Machine-learning estimates, not calculations

estimated HSE06 predicts that Cu substituting for In neighboring an In vacancy (Cu<sub>In</sub>–V<sub>In</sub>) in bixbyite diindium trioxide (remark: shallow levels aren't counted) has a transition level above valence band (+2/+1) of 0.32 eV.

estimated HSE06 predicts that Ba substituting for Al neighboring a H interstitial (Ba<sub>Al</sub>–H<sub>i</sub>) in θ-aluminum(III) oxide (remark: shallow levels aren't counted) has a transition level above valence band (+2/+1) of 0.63 eV.

ML-HSE06 predicts that interstitial F next to interstitial Li in monoclinic ZrO2 [P21/c] has a binding energy (positive if they attract) (Fermi level at the host's own trapped hole's level) of 0.09 eV.

estimated HSE06 gives Sn on Al's site next to interstitial Ni in wurtzite AlN [P63mc] a binding energy (positive if they attract) (Sn_Al(+1) + Ni_i(+1) → Sn_Al–Ni_i(+2)) of -0.61 eV.

ML-HSE06 predicts that P substituting for Si neighboring a N interstitial (P<sub>Si</sub>–N<sub>i</sub>) in alpha-quartz silicon(IV) oxide (remark: shallow levels aren't counted) has a transition level below conduction band (+2/+1) of 6.8 eV.

ML-predicted HSE06 predicts that Ga on Si's site next to Pt on Si's site in 4H-SiC [P63mc] (remark: shallow levels aren't counted) has a transition level below conduction band (0/-1) of 2.34 eV.

ML-HSE06 gives Na substituting for Hf neighboring Ta substituting for Hf (Na<sub>Hf</sub>–Ta<sub>Hf</sub>) in HfZrO<sub>4</sub> (hafnium zirconate) [#7] (alloy with ordered site occupancy) (remark: shallow levels aren't counted) a transition level above valence band (+2/+1) of 0.57 eV.

surrogate HSE06 gives Cu substituting for Ga neighboring Li substituting for Ga (Cu<sub>Ga</sub>–Li<sub>Ga</sub>) in wurtzite gallium mononitride (remark: shallow levels aren't counted) a transition level below conduction band (-1/-2) of 1.91 eV.

ML-estimated HSE06 gives Ba substituting for Hf neighboring C substituting for Hf (Ba<sub>Hf</sub>–C<sub>Hf</sub>) in monoclinic hafnium(IV) oxide (remark: shallow levels aren't counted) a transition level above valence band (0/-2) of 1.95 eV.

surrogate r2SCAN predicts that B interstitial migration in bixbyite yttrium sesquioxide [#206] (1- charge state) has a migration barrier of 1.75 eV.

ML-HSE06 predicts that S at a substitutional site neighboring a Li interstitial (S<sub>Ge</sub>–Li<sub>i</sub>) in α-germanium (remark: shallow levels aren't counted) has a transition level above valence band (+1/-1) of 0.73 eV.

surrogate HSE06 gives interstitial F next to interstitial N in wurtzite ZnO [P63mc] a binding energy (positive if they attract) (F_i(-1) + N_i(+1) → F_i–N_i(0)) of 1.43 eV.

surrogate HSE06 predicts that Ag on Si's site next to La on Si's site in diamond cubic Si [Fd-3m] (remark: shallow levels aren't counted) has a transition level above valence band (+1/0) of 0.42 eV.

ML-r2SCAN gives Se migration by the interstitial mechanism in TiO2 [P42/mnm] (rutile, charge +4) a migration barrier of 1.41 eV.

ML-estimated HSE06 gives Cu substituting for La neighboring N substituting for O (Cu<sub>La</sub>–N<sub>O</sub>) in A-lanthanum sesquioxide a binding energy (positive if they attract) (Fermi level at the conduction band's bottom) of -0.17 eV.

surrogate HSE06 gives Ge on B's site next to In on B's site in h-BN [P63/mmc] (remark: shallow levels aren't counted) a transition level above valence band (+1/0) of 3.2 eV.

ML-HSE06 predicts that vacancy-mediated P diffusion on the Mg sublattice in rock-salt magnesium monoxide [#225] (1+ charge state) has a migration barrier of 3.21 eV.

ML-HSE06 predicts that a Ga vacancy neighboring the O self-interstitial (V<sub>Ga</sub>–O<sub>i</sub>) in beta-gallium sesquioxide [#12] has a binding energy (positive if they attract) (v_Ga(-2) + O_i(0) → v_Ga–O_i(-2)) of 1.55 eV.

estimated HSE06 gives C substituting for S neighboring Mg substituting for Mo (C<sub>S</sub>–Mg<sub>Mo</sub>) in 2H-moly disulfide (remark: shallow levels aren't counted) a transition level above valence band (-2/-3) of 1.31 eV.

estimated HSE06 predicts that Al substituting for Sc neighboring P substituting for Sc (Al<sub>Sc</sub>–P<sub>Sc</sub>) in C-type scandium sesquioxide has a binding energy (positive if they attract) (Al_Sc(0) + P_Sc(-2) → Al_Sc–P_Sc(-2)) of 0.43 eV.

ML-estimated HSE06 gives Ga substituting for W neighboring Hf substituting for W (Ga<sub>W</sub>–Hf<sub>W</sub>) in 2H-tungsten(IV) sulfide [#194] a binding energy (positive if they attract) (Fermi level at mid-gap) of -0.44 eV.

estimated HSE06 predicts that P migration by the interstitial mechanism in GeO2 [P42/mnm] (rutile, charge -1) has a migration barrier of 1.57 eV.

ML-r2SCAN predicts that Be interstitial migration in β-trisilicon tetranitride [#176] (neutral charge state) has a migration barrier of 0.62 eV.

ML-HSE06 gives Ga substituting for Sn neighboring Mo substituting for Sn (Ga<sub>Sn</sub>–Mo<sub>Sn</sub>) in α-tin(II) oxide a binding energy (positive if they attract) (Ga_Sn(-1) + Mo_Sn(+1) → Ga_Sn–Mo_Sn(0)) of 0.31 eV.

surrogate HSE06 predicts that Si substituting for Ca neighboring an O interstitial (Si<sub>Ca</sub>–O<sub>i</sub>) in fluorite calcium difluoride has a binding energy (positive if they attract) (Si_Ca(0) + O_i(-2) → Si_Ca–O_i(-2)) of 1.17 eV.

surrogate HSE06 predicts that antisite As on the Ga sublattice neighboring a Ga vacancy (As<sub>Ga</sub>–V<sub>Ga</sub>) in ZB gallium monoarsenide has a binding energy (positive if they attract) (As_Ga(+1) + v_Ga(-3) → As_Ga–v_Ga(-2)) of 0.97 eV.

ML-HSE06 gives Na on Hf's site next to a vacancy of Si in HfSiO4 [I41/amd] a binding energy (positive if they attract) (Na_Hf(+1) + v_Si(0) → Na_Hf–v_Si(+1)) of 1.87 eV.